Machine-learning estimates for known or invented materials:

| Crystal | Space group | Functional | Refractive index at 589 nm (across c) |
|---|---|---|---|
| PaWSeO8F | P-3m1 | ML-r2SCAN shifted to the HSE06 gap | 1.99 |